formula	symmetry	functional	hole polaron binding energy [meV]
BaC2	C2/m	ML-r2SCAN	220
RaMg5SeS5	P-3	ML-r2SCAN	112
Ca₂Ti₃Se₈	#166	ML-r²SCAN+rVV10 and r²SCAN	30
MgZn₄Se₄Te	#44	ML-r2SCAN	30
CRuO4	I-4m2	ML-r2SCAN	85
Pb₂Ta₂O₇ (lead pyrotantalate)	#5	ML-r2SCAN	195
HgCdS₂	#26	ML-r2SCAN	36
Al₂TeO₆	#162	ML-r2SCAN	323
Cs₃HI₂	#38	ML-r²SCAN+rVV10 and r²SCAN	181
RbGeOP	#29	ML-r2SCAN	114
LiScSnS₄	#143	ML-r2SCAN	81
CdAlSbS	#160	ML-r²SCAN+rVV10 and r²SCAN	17.1
Ga₂Sn₂S₅	#33	ML-r²SCAN+rVV10 and r²SCAN	47
HgMgS₂	#26	ML-r2SCAN	64
Sr₄ZnO₅	#6	ML-r2SCAN	309
NaNiBrO6	P312	ML-r2SCAN	169